## BaZrO3/CaZrO3 on BaSnO3(001)
an ML model of a dielectric-dependent hybrid + SOC results
remark: this method failed a lab check
conduction-band edge of the second layer above that of the first layer: 0.69 eV

## BaSnO3/NaSbO3 interface, (001) orientation, at the in-plane lattice constant of CaZrO3
an ML model of a dielectric-dependent hybrid + SOC results
remark: this method failed a lab check
conduction-band edge of the second layer above that of the first layer: -0.71 eV

## BaTiO3/NaSbO3 interface, (001) orientation, at the in-plane lattice constant of Ba0.5Pb0.5Zr0.5Ge0.5O3
an ML model of a dielectric-dependent hybrid + SOC results
remark: this method failed a lab check
conduction-band edge of the second layer above that of the first layer: -1.24 eV

## BaSn0.25Ti0.75O3/KNbO3 on SrTiO3(001)
an ML model of a dielectric-dependent hybrid + SOC results
remark: this method failed a lab check
conduction-band edge of the second layer above that of the first layer: -0.60 eV

## KNb0.5Sb0.5O3/KTaO3 on Sr0.5Pb0.5Ti0.75Ge0.25O3(001)
an ML model of a dielectric-dependent hybrid + SOC results
remark: this method failed a lab check
conduction-band edge of the second layer above that of the first layer: -0.81 eV

## β-Al1.5Ga0.5O3/β-Al0.25In0.5Ga1.25O3 interface, (001) orientation, at the in-plane lattice constant of β-Ga2O3
an ML model of a dielectric-dependent hybrid + SOC results
remark: this method failed a lab check
conduction-band edge of the second layer above that of the first layer: -1.45 eV

## β-Al1.25Ga0.75O3/β-Ga2O3 interface, (010) orientation, at the in-plane lattice constant of β-Al0.5In0.5GaO3
an ML model of a dielectric-dependent hybrid + SOC results
remark: this method failed a lab check
conduction-band edge of the second layer above that of the first layer: -1.20 eV

## β-Al1.25In0.25Ga0.5O3/β-Al0.25Ga1.75O3 interface, (−201) orientation, at the in-plane lattice constant of β-AlIn0.25Ga0.75O3
an ML model of a dielectric-dependent hybrid + SOC results
remark: this method failed a lab check
conduction-band edge of the second layer above that of the first layer: -0.60 eV